A fitted model's guesses for possibly hypothetical materials

With ML-r2SCAN+rVV10 with HSE06 band edges, we obtain for cubic Si (110) with a L12 ThRh₃ (100) overlayer (remark: this method failed a lab check) an n-type Schottky barrier of 0.70 eV.
With ML-r2SCAN+rVV10 with HSE06 band edges, we obtain for orthorhombic GdAlO₃ (100) with a hexagonal Hf (101̄1) overlayer, fit 3 (remark: this method failed a lab check; 4f levels left out) an n-type Schottky barrier of 2.06 eV.
Calculations on zinc-blende BeTe (110) with an orthorhombic TiSi (001) overlayer with ML-r2SCAN+rVV10 with HSE06 band edges (remark: this method failed a lab check) yield an n-type Schottky barrier of 1.34 eV.
Calculations on I41md NbAs(101) on Pnma Bi2S3(100) with ML-r2SCAN+rVV10 with HSE06 band edges (remark: this method failed a lab check) yield an n-type Schottky barrier of 0.02 eV.